Machine-learning estimates, not calculations

Within ML-predicted r2SCAN+rVV10, I41md NbP(101) on F-43m GaN(100) (remark: this method failed a lab check: work of separation) is found to have a W<sub>sep</sub> of 3.56 J m-2.
zircon-type ZrSiO<sub>4</sub>(100) with an orthorhombic Ca<sub>2</sub>SnO<sub>4</sub>(010) overlayer was studied in ML-predicted r2SCAN+rVV10, where its W<sub>sep</sub> equals 2.4 J m-2.